These calculated values have been blurred a little, so none is exact

We ran approximate HSE06 on Ga on Si's site next to Se on Si's site in silicon (remark: at or just beyond a band edge in HSE06) and found that its 0/-1 level below the conduction band minimum is 0.18 eV.